compound & symmetry & system & functional & E_form [eV] \\
\hline
orthorhombic BaSb₂Xe₅F₂₂ & Fmmm & neutral antimony vacancy (V_Sb), antimony chemical potential at its upper limit & ML-r2SCAN & 11.65 \\
tetragonal Mg₄In₂Se & I4₁/amd & neutral selenium vacancy (V_Se), selenium chemical potential at its upper limit & ML-r2SCAN & 3.69 \\
Hf3GeN2 & P63/mmc & neutral N vacancy, N-rich & ML-r2SCAN & 3.46 \\
Zr6Hf2O15 & Cm & neutral O vacancy, O-rich & ML-r2SCAN & 6.09 \\
Na2AgP & Cmcm & neutral Ag vacancy, Ag-rich & ML-r2SCAN+rVV10 & 1.45 \\
tetragonal ZrTi₂CuN & P4/mmm & neutral nitrogen vacancy (V_N), nitrogen chemical potential at its upper limit & ML-r2SCAN & 4.61 \\
TiAuGa & P63/mmc & neutral Ti vacancy, Ti-rich & ML-r2SCAN & 1.44 \\
orthorhombic VPtAl & Cmcm & neutral platinum vacancy (Vac_Pt), platinum chemical potential at its upper limit & ML-r2SCAN & 3.16 \\
monoclinic CaSO₄ & P2₁/c & neutral calcium vacancy (V_Ca), calcium chemical potential at its upper limit & ML-r2SCAN & 12.11 \\
tetragonal Ca₂SnO₄ & I4/mmm & neutral calcium vacancy (V_Ca), calcium chemical potential at its upper limit & ML-r2SCAN & 8.64 \\
SrPdF6 & R-3 & neutral Sr vacancy, Sr-rich & ML-r2SCAN & 14.04 \\
triclinic AgIn₃TeS₄ & P1 & neutral silver vacancy (V_Ag), silver chemical potential at its upper limit & ML-r2SCAN+rVV10 & 1.19 \\
tetragonal RaHf₆ZnSn₂P₂ & P4/mmm & neutral radium vacancy (V_Ra), radium chemical potential at its upper limit & ML-r2SCAN+rVV10 & 2.47 \\
monoclinic BaMgVF₆ & C2 & neutral fluorine vacancy (Vac_F), fluorine chemical potential at its upper limit & ML-r2SCAN+U & 6.40 \\
tetragonal CoGa₂O₄ & P4₁22 & neutral gallium vacancy (V_Ga), gallium chemical potential at its upper limit & ML-r2SCAN+U & 6.66 \\
monoclinic HfW₃Cl₁₀ & C2/m & neutral hafnium vacancy (V_Hf), hafnium chemical potential at its upper limit & ML-r2SCAN+rVV10 & 8.49 \\